Estimates, from a fitted model

# ML-estimated melting temperature T_m [kelvin]; ML-estimated thermal conductivity [W/m·K]
EuAu2: 1400, 24.5
MgClF: 1200, 5.9
C2/c CaSeO3: 1200, 2.23
Sc3V2Ga18: 1000, 18.7
ReO4 (C2/c, No. 15): 420, 3.52
CSb: 1300, 38.3
Co1.6Zn1.4O4: 1600, 6.8
BaSb (Cmcm, No. 63): 1400, 1.40
Ag7C: 1100, 34.5
K8PbO6: 1100, 1.76
Br3OSb: 420, 0.81
AgSi2: 1000, 10.7
CaSn2(ON)2: 1700, 7.5
Na2SiS3: 980, 1.56
Rb8CeO6: 1100, 1.18
Tl4Ge5O12: 1000, 2.26
Na3TbBr6 (Fm-3m, No. 225): 870, 0.69
La2Te9As8: 910, 0.83
KF3: 410, 1.35
Fe22La3: 1500, 11.5
Cd3CBr10: 550, 0.488
As1.1B0.9O3: 670, 4.97
Dy2Sn3H12: 620, 4.35
Zr11In10 (I4/mmm, No. 139): 1800, 24.1
RbLi2BSe3: 760, 1.00
Cs6InCd3I12Br3: 740, 0.301
Nd26Pd9Rh8: 1100, 3.31
CsNaI2: 800, 0.63
Cr2GeO4: 1700, 3.61
Y2Pt2O5: 2000, 5.6
RbSb2HIr2S9: 950, 1.35
Al2SeS2: 1600, 3.28